| compound | symmetry | system | method | remark | result |
|---|---|---|---|---|---|
| two-layer VTe₂ slab | - | - | ML-r2SCAN+rVV10 | this method failed a lab check | work of adhesion (W_ad) 0.361 J m⁻² |
| monolayer BiOCl on ZrSiTe | - | - | ML-r2SCAN+rVV10 with HSE06 band edges | this method failed a lab check | electron injection barrier 0.21 eV |
| Y₂(CN₂)₃ (yttrium carbodiimide) | R3̄c | temperature: 300 | ML-r2SCAN | - | average lattice thermal conductivity κ_L at 300 K without isotope scattering (Boltzmann transport equation, r2SCAN) 2.66 W/(m·K) |
| R3m NiS(10-11) on R-3m RbHoO2(10-14) | - | - | ML-r2SCAN+rVV10 with HSE06 band edges | this method failed a lab check; 4f levels left out | electron injection barrier 3.27 eV |
| Li₃P(0001) [P6₃/mmc]/BeSe(100) [F4̄3m] stack | - | - | ML-r2SCAN+rVV10 with HSE06 band edges | - | barrier height for holes going from Li₃P to BeSe 0.66 eV |
| C₃₂H₁₈F₄ | P1̄ | - | ML-r2SCAN+rVV10 | - | electron effective mass 3.5 m_0 |
| HfCuZn₄ | P4mm | (001) face | ML-r2SCAN | - | meta-GGA (r2SCAN) adsorption energy for *O -0.58 eV |
| two-layer FePtTe₄ slab | - | - | ML-r2SCAN+rVV10 | this method failed a lab check | work of adhesion (W_ad) 0.486 J m⁻² |